According to ML-r2SCAN, Ti–Si–O–N glass (23.9 at.% Ti, 10.7 at.% Si, 57.5 at.% O and 7.8 at.% N) (remark: a learned potential made the glass) has an ε(0) of 17.
At the ML-r2SCAN level, Na2O3Zn2 (space group P43212, no. 96) (remark: without LO-TO splitting) shows a highest optical phonon frequency at Γ of 615 1/cm.
According to ML-HSE06+SOC, a HgCdSe (31.25% Hg)/Cd0.5625Mg0.4375S0.25Se0.75 heterostructure, pseudomorphic on ZnTe(001) (remark: this method failed a lab check) has a conduction band offset Ec(Cd0.5625Mg0.4375S0.25Se0.75) − Ec(Hg0.3125Cd0.6875Se) of 0.9 eV.
According to ML-DD-RSH-CAM, a Br(i) center in Br8CaNa6 (space group Fm-3m, no. 225) (remark: further charges may be stable) has a charge-state transition level (0/-1) referenced to the VBM of 3.5 eV.
At the ML-r2SCAN+rVV10 with HSE06 band edges level, Hf on As's site in ZnSnSbAs (space group Cc) (in the growth that favours it most) (remark: further charges may be stable) shows a formation energy (EF = Eg/2) of 3.0 eV.
According to ML-r2SCAN+rVV10, BTe glass (atomic ratio B:Te = 8:92) (remark: a learned potential made the glass) has an E_form of 0.1 eV atom⁻¹.
According to ML-r2SCAN, AgGe2La11Te8 (space group Immm, no. 71) has a ΔEf of -1.6 eV atom⁻¹.
According to ML-r2SCAN, AuNb4Os2Pt (space group P42/mcm, no. 132) has a ΔEf of -0.3 eV atom⁻¹.
According to ML-r2SCAN with HSE06 band edges, the NbZn3/SiGe(100) interface (remark: this method failed a lab check) has a Schottky barrier Φn of 0.6 eV.
According to ML-r2SCAN, LaMgPd4 (space group P63/mmc, no. 194) has a plasma frequency of 3.4 eV.
According to ML-HSE06, Ga–Sc–O glass (26.4 at.% Ga, 13.6 at.% Sc and 60 at.% O) (remark: a learned potential made the glass) has an estimated energy gap including band tails of 4.5 eV.
At the ML-r2SCAN level, As and Sb on each other's sites in ordered AlSb0.125As0.875 (space group F-43m, no. 216) (charge: 0) shows a ΔE for site exchange of a nearby atom pair of -0.3 eV.